Learned estimates of DFT results for real and hypothetical materials:

an ML model of the study of a defect (r²SCAN, against HSE06's band edges) run on hexagonal Mo3ZnMgO8 (space group P6_3mc, No. 186), O self-interstitial (remark: further charges may be stable) finished: ΔH_f of the defect at E_F = E_VBM + E_g/2 in its most favorable growth limit = 3.14 eV
ML-r²SCAN run on Cr3Ta/a-ZrO2 (remark: a learned potential made the glass) finished: unrelaxed work of separation = 3.41 J/m²
ML-r²SCAN run on monoclinic NaC2N3 (space group P2_1/c, No. 14), (001) surface finished: valence band maximum below the vacuum level = 6.25 eV
ML-r²SCAN run on rock-salt potassium fluoride finished: electron effective mass m* = 0.54 m₀
ML-r²SCAN run on crystalline IrZn on amorphous Al2O3 (remark: a learned potential made the glass) finished: unrelaxed work of separation = 1.41 J/m²
ML-r²SCAN run on rhombohedral RhGa2Al6La3O18 (space group R3, No. 146) finished: electron effective mass m* = 3.3 m₀
ML-r²SCAN+rVV10 run on cubic VIr3(100) with a cubic ScNi2(100) overlayer (remark: this method failed a lab check) finished: work of interfacial separation = 5.12 J/m²
ML-r²SCAN with HSE06 band edges run on tetragonal silver tetrachloroaluminate (space group P-42c, No. 112), missing Cl atom, in the growth that favours it most (remark: further charges may be stable) finished: formation energy with the Fermi level at midgap = 2.18 eV
ML-r²SCAN+U+rVV10 run on rhombohedral Mn3NaGe2Cl12 (space group R3m, No. 160) finished: estimated VBM–CBM gap = 3.46 eV
ML-r²SCAN+rVV10 run on amorphous B0.49Ba0.37Y0.14OxNy (N/(N+O) = 0.16) (remark: a learned potential made the glass) finished: formation energy = -2.78 eV atom⁻¹
ML-r²SCAN run on Ca4InN (space group Cmcm), (110) surface finished: E_vac − E_F = 2.66 eV
ML-r²SCAN run on amorphous Al2O3-MgO-SiO2 (32.3 mol% SiO2 and 29 mol% Al2O3, balance MgO) (remark: a learned potential made the glass) finished: formation energy = -3.01 eV atom⁻¹